Estimated by a model fitted to DFT

crystal & functional & remark & ideal work of separation [J/m^2] \\
\hline
rhombohedral SbI$_3$(10$\bar{1}$1) covered by fcc Au(110) & ML-r2SCAN+rVV10 & this method failed a lab check: work of separation & 0.87 \\
rhombohedral CuGaO$_2$(01$\bar{1}$2) covered by orthorhombic TiGe$_2$(111) & ML-r2SCAN+rVV10 & this method failed a lab check: work of separation & 0.72 \\
tetragonal LaOF(001) covered by α-Pt$_2$Si(100) & ML-r2SCAN+rVV10 & this method failed a lab check: work of separation & 0.85 \\
rhombohedral BaTiF$_6$(01$\bar{1}$2) covered by rhombohedral Fe$_2$O$_3$(10$\bar{1}$1) & ML-r2SCAN+rVV10 & - & 0.8 \\
trigonal BaMg$_2$Bi$_2$(10$\bar{1}$1) covered by tetragonal YSi$_2$(101) & ML-r2SCAN+rVV10 & this method failed a lab check: work of separation & 0.95 \\
Ag(001) on Li2CO3(001) (zabuyelite structure) & ML-r2SCAN+rVV10 & this method failed a lab check: a work of adhesion's change between two substrates & 0.41 \\
Ag(001) on LiTaO3(11−20) (lithium niobate structure) & ML-r2SCAN+rVV10 & this method failed a lab check: a work of adhesion's change between two substrates & 0.77 \\
Fddd TiSi2(001) on P63/mmc Ti2AlC(0001) & ML-r2SCAN+rVV10 & - & 4.31 \\
Ba(110) coating on Zr-terminated Zr$_2$SnC(0001) (211 MAX type) & ML-r2SCAN+rVV10 & this method has passed no lab check, and failed one on pairs that react & 1.59 \\
P-AuBr(001) covered by orthorhombic Ag$_2$SO$_4$(001) & ML-r2SCAN+rVV10 & - & 0.29 \\
cubic Ar(110) covered by rhombohedral KSmS$_2$(10$\bar{1}$4) & ML-r2SCAN+rVV10 & - & 0.13 \\
monoclinic Cu$_2$SiSe$_3$(010) covered by fcc Pt(100) & ML-r2SCAN+rVV10 & this method failed a lab check: work of separation & 2.54 \\
Bi(0001) coating on SrO(110) (rock salt type) & ML-r2SCAN+rVV10 & this method failed a lab check: a work of adhesion's change between two substrates & 0.62 \\
cubic Si(110) covered by tetragonal ZrH$_2$(101) & ML-r2SCAN+rVV10 & this method failed a lab check: work of separation & 2.17 \\
fcc Au(110) covered by monoclinic Ni$_3$Sn$_4$(001) & ML-r2SCAN+rVV10 & - & 2.25 \\
CaCu5-type ThIr$_5$(11$\bar{2}$1) covered by orthorhombic Hf$_3$AlN(010) & ML-r2SCAN+rVV10 & - & 5.48 \\